Values estimated by a neural network for known or invented materials (not first-principles results):

Crystal	Symmetry	Functional	Remark	Result
amorphous SiO2/HfO2 interface modified by an oxide layer of 75 at.% Nb and 25 at.% Li on a cation basis	-	ML-r2SCAN	a learned potential made the glass; this method failed a lab check; the HfO2 is largely crystalline	threshold shift -0.434 V
In(101)/KCl(001)	-	ML-r²SCAN+rVV10 with HSE06 band edges	-	electron barrier 2.68 eV
AsSe2Br4	P-1	ML-r²SCAN+rVV10	-	mean electron effective mass 1.65 electron masses
ordered Ag2Te0.5Se2.5	P1, No. 1	ML-r²SCAN+rVV10	-	estimated band gap 0.42 eV